Within ML-r²SCAN+rVV10, C9H13N3O5 (P21) is found to have a hole mass of 10 m_e.

K2ZnSnO3 (P213) was studied in ML-r²SCAN+U, where its shear modulus equals 16 GPa.

Within ML-DFT (r2SCAN), a dilute Ti solute in W (Pm-3n) is found to have a heat of solution from its element of -0.4 eV.

Within ML-DFT (r2SCAN), InCeO (P4/nmm, No. 129) is found to have a formation energy of -2.2 eV per atom.

Within ML-DFT (r2SCAN), the (0001) surface of WIr2In6 (R-3c) is found to have a work function of 4.1 eV.

Within ML-DFT (r2SCAN), MgNiRuGe$_2$ (I-4m2, No. 119) is found to have an estimated band gap of 0.0 eV.

Within ML-r²SCAN+rVV10, amorphous Ge35Sb4Te38Se23 (remark: a learned potential made the glass) is found to have a formation energy of 0.0 eV/atom.

Lu$_2$MgO$_2$Te$_2$ (P321, No. 150) (temperature: 300 K) was studied in ML-DFT (r2SCAN), where its isotopically pure lattice thermal conductivity equals 2.9 W/(m K).

Co as a dilute alloying solute in In (indium metal) (I4/mmm, No. 139) was studied in ML-DFT (r2SCAN), where its heat of solution from its element equals 1.5 eV.

Li(110) on TiO$_2$(110) (brookite structure) was studied in ML-r²SCAN+rVV10 (remark: this method failed a lab check), where its work of separation equals 2.1 J/m².

an In$_{0.3125}$Al$_{0.625}$Ga$_{0.0625}$P/Hg$_{0.5}$Zn$_{0.5}$S$_{0.6875}$Se$_{0.3125}$ heterostructure, (001) orientation, at the in-plane lattice constant of InP was studied in ML-HSE06 + SOC (remark: this method failed a lab check), where its hole barrier from the first layer into the second equals 0.2 eV.

Sr$_2$TaN$_3$(10-1) (C2/m, No. 12) was studied in ML-DFT (r2SCAN), where its surface energy equals 0.6 J/m².

Within ML-DFT (r2SCAN), YCu2 on GaN(000-1) is found to have an interface energy of 0.4 J/m².

Within ML-r²SCAN with HSE06 band edges, interstitial F in CsAc2F7 (Cmmm) (in the growth that favours it most) (remark: further charges may be stable) is found to have a formation energy with Fermi level in mid gap of -1.2 eV.

bilayer LuBr2Cl2 was studied in ML-r²SCAN+rVV10 (remark: this method failed a lab check), where its work of separation equals 0.20 J/m².

Within ML-r²SCAN, quasi-harmonic to first order, NiTaTe$_2$ (P-3m1, No. 164) is found to have a mean linear thermal expansion at 300 K by r2SCAN of 15 10⁻⁶/K.

Within ML-DFT (r2SCAN), MgPd2Si2 (Fmmm) is found to have a mean linear thermal expansion at 300 K of 14 ppm/K.

TiNbSb2 (P63/mmc) was studied in ML-DFT (r2SCAN), where its plasma frequency equals 2.6 eV.

Within ML-DFT (r2SCAN), a TiFe$_2$/Ge(111) stack is found to have an interface energy of 1.6 J/m².

Within ML-r²SCAN+U+rVV10, CsPuVCl$_6$ (P312, No. 149) is found to have a hole mass of 34 m_e.

Y6PuO12 (R-3) was studied in ML-DFT (r2SCAN), where its electron effective mass equals 24 electron masses.

Within ML-DFT (r2SCAN), Dy$_4$Bi$_4$Te$_9$Se$_3$ (P-1, No. 2) (remark: without LO-TO splitting) is found to have a highest zone-center phonon of 176 cm⁻¹.

Within ML-r²SCAN+U, LiMn$_3$FeO$_8$ (R3m, No. 160) is found to have an electron effective mass of 2.1 electron masses.

Within ML-r²SCAN with HSE06 band edges, a Cu$_2$Sb/Ga$_2$AsSb(001) stack (remark: this method failed a lab check) is found to have an electron barrier of 0.2 eV.